## TaPO5 (space group Ima2)
ML-r2SCAN results
E_f: -2.8 eV per atom

## monoclinic Hg₂VO₇As (space group Cm, no. 8)
ML-r2SCAN results
electron effective mass m*: 0.8 m0

## AlIr on amorphous Al2O3 with 4.5 O/nm² between them
ML-r2SCAN results
remark: a learned potential made the glass
unrelaxed work of separation: 3.3 J m-2

## Lu6Sc5AlO18 (space group Cm)
ML-GW (G0W0@r2SCAN) results
estimated VBM–CBM gap: 6.2 eV